# Predictions of a model fitted to DFT for real and hypothetical materials (not calculations)

1. molybdenum manganese silicide Mo₃Mn₂Si₄ in Immm, No. 71, (1 0 0)-oriented surface: ML-r2SCAN specific surface energy 2.12 J/m²
2. CuBe2BS4 in P-42m: ML-r2SCAN hole eff. mass 0.79 m_e